Machine-learning estimates for real and hypothetical materials (not first-principles results)

Crystal	Space group	System	Functional	Remark	Result
Ge3I4Br2	P-3m1	S on I's site	an ML model of the study of a defect (r2SCAN+rVV10, against HSE06's band edges, with one trapped carrier's self-interaction removed)	further charges may be stable	defect formation energy at mid-gap under the most favorable growth conditions 0.21 eV
AsCuSr2Te	P63/mmc, No. 194	point defect Cu(As), in the growth regime where the defect forms most readily	ML-r2SCAN with HSE06 band edges	further charges may be stable	E_form (EF at midgap) 1.83 eV
Al6Cd4S8Se3Te2	C2/m, No. 12	point defect N(Se), in the growth regime where the defect forms most readily	ML-r2SCAN+rVV10 with HSE06 band edges	further charges may be stable	E_form (EF at midgap) 2.30 eV
MgWO4	P2/c	F on O's site, in the growth that favours it most	ML-r2SCAN with HSE06 band edges	further charges may be stable	E_form (EF at midgap) -0.51 eV
Ba2MgS3	Cmc21, No. 36	point defect Ba(i), in the growth regime where the defect forms most readily	ML-r2SCAN+rVV10 with HSE06 band edges	further charges may be stable	E_form (EF at midgap) 1.30 eV
MgGeN2	Pna21	Au on Mg's site, in the growth that favours it most	ML-r2SCAN with HSE06 band edges	further charges may be stable	E_form (EF at midgap) 4.57 eV
BeMgO2	I-42d, No. 122	point defect N(i), in the growth regime where the defect forms most readily	ML-r2SCAN with HSE06 band edges	further charges may be stable	E_form (EF at midgap) 6.02 eV
S4SiSr2	P21, No. 4	point defect S(i), in the growth regime where the defect forms most readily	ML-r2SCAN with HSE06 band edges	further charges may be stable	E_form (EF at midgap) 0.83 eV
MgMoO6Sr2	I4/m, No. 87	point defect Li(Sr), in the growth regime where the defect forms most readily	ML-r2SCAN with HSE06 band edges	further charges may be stable	E_form (EF at midgap) 1.72 eV
N3Sc2Y	P-3m1, No. 164	point defect O(N), in the growth regime where the defect forms most readily	ML-r2SCAN with HSE06 band edges	further charges may be stable	E_form (EF at midgap) -1.11 eV
AlGaSb2	R3m, No. 160	point defect O(Sb), in the growth regime where the defect forms most readily	ML-r2SCAN+rVV10 with HSE06 band edges	further charges may be stable	E_form (EF at midgap) 3.21 eV
As2InK3	Ibam, No. 72	point defect Ti(i)	an ML model of the study of a defect (r2SCAN+rVV10, against HSE06's band edges)	further charges may be stable	defect formation energy at mid-gap under the most favorable growth conditions 1.82 eV
Bi₂Se₃	C2/m, No. 12	Ce-on-Bi substitution, growth conditions giving the lowest defect formation energy	ML-r2SCAN+rVV10 with HSE06 band edges	further charges may be stable	E_form (EF at midgap) 0.70 eV
BeS	F-43m, No. 216	point defect V(Be), in the growth regime where the defect forms most readily	ML-r2SCAN with HSE06 band edges	further charges may be stable	E_form (EF at midgap) 1.50 eV
Ga5C3N	P63/mmc	interstitial Bi	an ML model of the study of a defect (r2SCAN, against HSE06's band edges)	further charges may be stable	defect formation energy at mid-gap under the most favorable growth conditions 6.29 eV
MgV4S8	F-43m	Li on Mg's site	an ML model of the study of a defect (r2SCAN+rVV10, against HSE06's band edges)	further charges may be stable	defect formation energy at mid-gap under the most favorable growth conditions 0.26 eV